Estimates for ideal, clean interfaces

interface between Al(001) and ZrO2(101) (tetragonal zirconia type); ML-estimated r2SCAN+rVV10 (remark: this method failed a lab check: a work of adhesion's change between two substrates); work of separation W_sep 0.87 J/m2